Estimates for ideal, clean interfaces

crystal; functional; work of separation [J/m²]
P4̄2₁c Pd₄S (001) with a Cmcm ZrSi (010) overlayer; ML-predicted r²SCAN+rVV10; 3.95